Estimates, from a fitted model

Columns: ML-estimated bulk modulus [GPa]; ML-estimated formation enthalpy [eV/atom]
NbNiMo = 237, -0.17
Sn₀.₂HPd₀.₈ = 110, -0.14
P₄N₆O [Pnnm] = 136, -0.63
Ni₂FeSbO₆ = 197, -1.53
Fe₂SO₆ = 93, -1.61
Ga₂C [P3̄1m] = 108, 0.13
Nb₀.₈₃Mo₀.₁₇ = 182, -0.05
Gd3Sn2Sb3Se2S14 = 42.9, -0.96
Ba2WGaO6 = 156, -2.73
HgC₂Cl₈ = 8.4, -0.36
GaSiSe = 38.2, -0.59
GdP₄ = 67, -0.76
La0.9Gd0.1CoO3 = 154, -2.60
Hf₀.₉Rh₀.₁O₂ = 201, -3.57
ZrTiGeC = 168, -0.92
Mn₀.₉₄Ir₀.₀₆B = 226, -0.41
NaGaCr₄O₈ = 180, -2.35
Hf₅Te₄Se = 106, -0.90
Mg₂.₉₈Gd₀.₀₂As₂ = 53, -0.76
Pb₂BN₂F [Pnma] = 49.3, -0.81
CeIn₅Pt = 78, -0.56
GdNi4.89Cu0.11 = 147, -0.28
FeRuP0.5B0.5 = 242, -0.33
LaMn₀.₄₁Ga₀.₅₉O₃ = 161, -3.04